Neural-network predictions for materials that may not exist (not calculations).

SrCaAsI (R3m), (10-110) surface
functional: ML-r2SCAN+rVV10
surface energy per unit area: 0.56 J/m2